Output of a DFT surrogate for possibly hypothetical materials (not calculations).

amorphous HfAlScTiOx (Hf:Al:Sc:Ti = 37:22:23:18) by ML-r2SCAN with HSE06's shift (remark: a learned potential made the glass; this method failed a lab check) → estimated band gap energy by the Tauc method 4.42 eV
Li₉Mn₇O₁₆ (space group P1̄, no. 2) by ML-r2SCAN+U and HSE06 → ε_inf 4.37
La5Y2Sc3Te3Se2O10 (space group I4mm), (103) surface by ML-DFT-r2SCAN → surface energy per unit area 0.91 J/m²
Ca2LaAg4 (space group Immm) by ML-DFT-r2SCAN → E_form -0.27 eV per atom
WSe (space group P63/mmc) by ML-DFT-HSE06 → estimated bandgap 0.00 eV
Fr₂Hg₃In₃S₁₁Sn₂ (space group P1̄, no. 2) by ML-r2SCAN+rVV10 → estimated bandgap 0.38 eV
YZn₁₂–AlAs(110) interface by ML-DFT-r2SCAN → γ_int 0.85 J/m²
B₆Ge₃PaTa₃ (space group P4mm, no. 99) by ML-DFT-r2SCAN (remark: without LO-TO splitting) → maximum zone-center phonon frequency (no LO-TO splitting) 772 cm⁻¹
Sr₀.₅Pb₀.₅Zr₀.₇₅Sn₀.₂₅O₃/Ba₀.₅Sr₀.₅HfO₃ heterostructure on Na₀.₅Ag₀.₅Ta₀.₅Nb₀.₅O₃(001) by an ML model of a dielectric-dependent hybrid + spin-orbit coupling (remark: this method failed a lab check) → conduction band offset (Ba₀.₅Sr₀.₅HfO₃ relative to Sr₀.₅Pb₀.₅Zr₀.₇₅Sn₀.₂₅O₃) 0.59 eV
AlAs₀.₈₁₂₅Sb₀.₁₈₇₅/In₀.₀₆₂₅Al₀.₉₃₇₅As₀.₅P₀.₅ heterostructure on GaAs(110) by ML-HSE06 + spin-orbit coupling (remark: this method failed a lab check) → conduction band offset (In₀.₀₆₂₅Al₀.₉₃₇₅As₀.₅P₀.₅ relative to AlAs₀.₈₁₂₅Sb₀.₁₈₇₅) 0.02 eV
Hf₃Mn₄Si₄ (space group Immm, no. 71) by ML-DFT-r2SCAN → estimated bandgap 0.00 eV
YIr₂(100) [Fd3̄m] on top of BaS₃(100) [P4̄2₁m] by ML-r2SCAN+rVV10 (remark: this method failed a lab check) → ideal work of separation 3.12 J/m²